At the ML-DFT-r2SCAN level, orthorhombic C5H5NO4S (P212121) shows an average electron effective mass of 6.5 m₀.
At the ML-DFT-r2SCAN level, tetragonal ZnCeF6 (I4/mmm) shows an average electron effective mass of 40 m₀.
According to ML-r2SCAN+U+rVV10, orthorhombic CaAgCoF6 (P212121) has an average electron effective mass of 37 m₀.
At the ML-DFT-r2SCAN level, orthorhombic Sr2CuMo3O12 (Pnma) shows an average electron effective mass of 19.5 m₀.
At the ML-DFT-r2SCAN level, monoclinic Si7Ir2Pt7O32 (C2) shows an average electron effective mass of 12.8 m₀.
According to ML-HSE06 with spin-orbit coupling where it matters, over all directions, monoclinic SrGa2Si6Se2 (C2/m) has an average electron effective mass of 0.34 m₀.
At the ML-r2SCAN+U+rVV10 level, monoclinic Cs2PdBr4F2 (C2/m) shows an average electron effective mass of 0.96 m₀.
According to ML-r2SCAN+rVV10, orthorhombic InSiP (Imm2) has an average electron effective mass of 0.37 m₀.
According to ML-r2SCAN+rVV10, without spin-orbit coupling, over all directions, CdSe (F-43m) has an average electron effective mass of 0.100 m₀.
According to ML-r2SCAN+rVV10, triclinic Sb4Te3SO2 (P-1) has an average electron effective mass of 0.28 m₀.
According to ML-r2SCAN+rVV10, orthorhombic Be3Zn2CdSe4S2 (Pmn21) has an average electron effective mass of 0.273 m₀.
According to ML-r2SCAN+rVV10, triclinic CsCu3ZrSe4 (P-1) has an average electron effective mass of 1.23 m₀.
At the ML-DFT-r2SCAN level, triclinic KBaGdWO6 (P1) shows an average electron effective mass of 0.94 m₀.
According to ML-r2SCAN+rVV10, rhombohedral Na11CaTl5Br18 (R-3m) has an average electron effective mass of 0.72 m₀.
At the ML-r2SCAN+rVV10 level, monoclinic CsTlZrSeS2 (P21/m) shows an average electron effective mass of 1.12 m₀.
At the ML-DFT-r2SCAN level, BaTiP2O8 (C2/m) shows an average electron effective mass of 2.9 m₀.
At the ML-HSE06 with spin-orbit coupling where it matters, over all directions level, rhombohedral AlBO3 (R-3c) shows an average electron effective mass of 0.88 m₀.
At the ML-r2SCAN+rVV10 level, monoclinic Rb2VSeS2 (C2/m) shows an average electron effective mass of 3.0 m₀.
According to ML-r2SCAN+rVV10, C8H10Cl2O2Ru (P-1) has an average electron effective mass of 7.4 m₀.
At the ML-r2SCAN+rVV10 level, monoclinic Li4Ca3Si2N6 (C2/m) shows an average electron effective mass of 0.95 m₀.
According to ML-DFT-r2SCAN, orthorhombic NaLiHgH4 (Cmcm) has an average electron effective mass of 0.45 m₀.
According to ML-r2SCAN+U, monoclinic Ni(NO3)2 (P21/c) has an average electron effective mass of 8.9 m₀.
According to ML-r2SCAN+rVV10, orthorhombic Cs4AuBr3 (Cmmm) has an average electron effective mass of 0.78 m₀.
At the ML-r2SCAN, without spin-orbit coupling, over all directions level, orthorhombic Al(SeH)Se (Pca21) shows an average electron effective mass of 0.56 m₀.